Machine-learning estimates for known or invented materials

compound, symmetry, system, method, remark, result
BaSn5Ge6RuPt15, P4/mmm, (102) surface, ML-r²SCAN, -, work function 4.27 eV
GdFe2Ge2 (gadolinium iron germanide), I4/mmm, (001) slab, ML-r²SCAN, -, surface energy 1.56 J/m²
amorphous Si0.76P0.24 (density 2.593 g/cm³), -, -, ML-r2SCAN+rVV10, a learned potential made the glass, formation energy 0.14 eV/atom
B11H15SO4, P21, -, ML-HSE, -, predicted band gap 5.44 eV
Nd3ScBi5, P63/mcm, -, ML-r2SCAN+rVV10, -, bulk modulus 61 GPa
film of YPt2 on 4H-SiC(0001), -, -, ML-r2SCAN with HSE06 band edges, this method failed a lab check, electron barrier 1.65 eV
Ag7Nb(SeO4)6, R-3, -, ML-r²SCAN, -, mean electron mass 0.87 electron masses
TePbSF4, P21, -, ML-r2SCAN+rVV10, -, mean electron mass 1.15 electron masses
intermetallic Fe2Pt3Al, Cmmm, -, ML-r²SCAN, -, predicted band gap 0.00 eV
Mg3Be3Cd22Te14S14, Pc, -, ML-r2SCAN+rVV10, -, hole mass 0.82 m_e
chalcopyrite BeGeP2, -, native P interstitial, ML-r2SCAN with HSE06 band edges, further charges may be stable, transition level above valence band (0/-1) 1.20 eV
Ir9In2Sb (iridium indium antimonide), Cmcm, -, ML-r²SCAN, -, predicted band gap 0.00 eV